{"formula": "ZnO(0001) covered by YIn", "xc": "ML-r2SCAN", "interface energy [J/m^2]": -5.52}
{"formula": "58ZnO·19WO3·18SiO2·5GeO2 glass", "xc": "ML-r2SCAN", "remark": "a learned potential made the glass", "static relative permittivity": 10.3}
{"formula": "cubic InZn3 (111)", "sg": "Pm-3m", "xc": "ML-RPBE", "RPBE adsorption energy of N [eV]": 1.19}
{"formula": "NiBa on amorphous SiO2", "xc": "ML-r2SCAN", "remark": "a learned potential made the glass", "unrelaxed work of separation [J/m^2]": 2.06}